Estimates only: a machine-learned model predicted what each named method would give, and no value below is a calculation or measurement. Some random noise has been added.

In the ML-r2SCAN+rVV10 description of Pt(001) deposited over Ti at a coverage of 0.88 ML on monoclinic tungsten trioxide-structured WO3(010) (remark: this method failed a lab check: a work of adhesion's change between two substrates), the work of separation after relaxation is 3.66 J/m^2.
We report the ML-r2SCAN impurity-modified work of separation for Sn(100) on rock salt-structured KCl(001) with 12.0 atoms of F per square nanometre trapped beneath the film (remark: not checked against measurements) as 0.19 J/m^2.
For the relaxed separation work of B-type pentoxide-structured Nb2O5(111) covered first with 2.0 atoms/nm² of S and then with Os(0001) (remark: this method failed a lab check: a work of adhesion's change between two substrates), ML-r2SCAN+rVV10 yields about 0.52 J/m^2.
Note on a layer of Nb(110) on a substrate of orthorhombic perovskite-structured LaScO3(010) with C at a coverage of 0.89 ML sandwiched between them (remark: not checked against measurements): relaxed separation work with ML-r2SCAN is 2.1 J/m^2.
At the ML-r2SCAN+rVV10 level, the film-substrate work of separation (including relaxation, with the impurity remaining on the surface where it is more stable) for rutile-structured SnO2(110) covered first with a sheet density of 1.0e15 N atoms per cm² and then with Al(111) (remark: this method failed a lab check: a work of adhesion's change between two substrates) is 2.8 J/m^2.
ML-r2SCAN+rVV10 puts the film-substrate work of separation (including relaxation, with the impurity remaining on the surface where it is more stable) for the Au(111)/MnP-structured NiGe(011) boundary decorated with 7.5 atoms/nm² of H (remark: this method has passed no lab check, and failed one on pairs that react) at about 1.39 J/m^2.
ML-r2SCAN+rVV10 | a layer of In(101) on a substrate of rock salt-structured ZrC(110) with 13.9 atoms of S per square nanometre sandwiched between them (remark: this method has passed no lab check, and failed one on pairs that react) | work of separation (relaxed separated slabs minus the joined interface, per unit area, with the impurity on its preferred side) | 1.2 J/m^2
When the Rh(111)/CuAl2-structured Ni2B(101) boundary decorated with 13.4 atoms/nm² of Cl (remark: this method has passed no lab check, and failed one on pairs that react) is treated with ML-r2SCAN+rVV10, the relaxed separation work is about 2.10 J/m^2.
